HfMoO4 (#7) was studied in ML-r²SCAN+U, where its static relative permittivity equals 23.2. a-Al2O3-MgO-SiO2 (34.2 mol% Al2O3 and 10.7 mol% SiO2, balance MgO) was studied in ML-r²SCAN with HSE06's shift (remark: a learned potential made the glass; this method failed a lab check), where its estimated Tauc gap energy ET equals 5.09 eV. fcc Co (111) on cubic Ba3SnO (110) was studied in ML-r²SCAN+rVV10 (remark: this method failed a lab check), where its work of separation (WoS) equals 1.27 J m-2. a-Hf0.54Zr0.23Si0.23O0.8N0.8 was studied in ML-r²SCAN+rVV10 (remark: a learned potential made the glass), where its formation energy equals -2.51 eV atom⁻¹.